Estimates for ideal, clean interfaces

Crystal, Functional, Remark, Work of separation [J/m²]
Rh(111)/YGe(111) interface, ML-estimated r²SCAN+rVV10, -, 3.64
Pt(001) on top of B-terminated ScB₂(11−21), ML-estimated r²SCAN+rVV10, "this method has passed no lab check, and failed one on pairs that react", 5.11
I4/mcm Ta2Si(211) on Pnma PdGe(101), ML-estimated r²SCAN+rVV10, -, 3.08
RuAl(100)/Cu₂SnS₃(010) interface, ML-estimated r²SCAN+rVV10, this method failed a lab check: work of separation, 3.74
Fe₃C(110)/PbSe(100) interface, ML-estimated r²SCAN+rVV10, this method failed a lab check: work of separation, 1.51
hexagonal YSi₂(11-20)/Sr₂Nb₅O₉(001) interface, ML-estimated r²SCAN+rVV10, -, 1.14
Fm-3m Ir(111) on I4/mmm TaNi2(110), ML-estimated r²SCAN+rVV10, -, 5.5
Dy(0001)/KO(111) interface, ML-estimated r²SCAN+rVV10, this method failed a lab check: work of separation, 1.16
ZrAl₃(101)/ZrC(100) interface, ML-estimated r²SCAN+rVV10, -, 2.53
NiAs(10-11)/Ge(111) interface, ML-estimated r²SCAN+rVV10, this method failed a lab check: work of separation, 1.92
TaO₂(110)/HfIr₃(111) interface, ML-estimated r²SCAN+rVV10, -, 2.38
Dy(10-10)/ScB₂(0001) interface, ML-estimated r²SCAN+rVV10, -, 4.32
Pnma TiSi(001) on Pm-3m YMg(110), ML-estimated r²SCAN+rVV10, -, 2.31
Pm-3m ScAl3(100) on P63/mcm Zr5Al3C(10-10), ML-estimated r²SCAN+rVV10, -, 3.21
Mo₂C(101)/CaCrO₄(100) interface, ML-estimated r²SCAN+rVV10, this method failed a lab check: work of separation, 2.24
R3m CsGeI3(11-20) on I4/mmm Ba2SnO4(001), ML-estimated r²SCAN+rVV10, -, 0.2
MoSi₂(101)/Se(10-10) interface, ML-estimated r²SCAN+rVV10, this method failed a lab check: work of separation, 1.81
Ca(111) on YB-ended YB2(11−21) (aluminium diboride structure), ML-estimated r²SCAN+rVV10, "this method has passed no lab check, and failed one on pairs that react", 1.93
MgAl₂Se₄(0001)/SiC₂N₄(110) interface, ML-estimated r²SCAN+rVV10, -, 0.15
Nb₄O₅(101)/HfTe₅(010) interface, ML-estimated r²SCAN+rVV10, -, 1.04
Pt(110)/Rb₂HgO₂(101) interface, ML-estimated r²SCAN+rVV10, this method failed a lab check: work of separation, 1.19
MnIr(110)/V₂AlC(10-10) interface, ML-estimated r²SCAN+rVV10, -, 3.19
Fmmm Cs2P3(001) on I-42m Ag2BaGeS4(001), ML-estimated r²SCAN+rVV10, -, 0.36
Cr₅B₃(001)/KF(100) interface, ML-estimated r²SCAN+rVV10, this method failed a lab check: work of separation, 0.37